At the ML model of a dielectric-dependent hybrid + SOC level, SrSnO3/PbHfO3 on GdScO3(001) (remark: this method failed a lab check) shows an electron barrier from the first layer into the second of 0.24 eV.